Rough figures, taken from calculations and perturbed at random

[approximate HSE06 hybrid DFT] HfO₂ (Pca2₁), vacancy–C complex (VO–CO): transition level (-4/-2) above E_v = 5.85 eV
[approximate HSE06 hybrid DFT] zircon-type ZrSiO₄, P–P complex (PSi–PSi) (remark: some electrons of P_Si–P_Si(-4) may be the host's own; P_Si–P_Si(-4) may not be converged): transition level (-4/-2) above E_v = 6.51 eV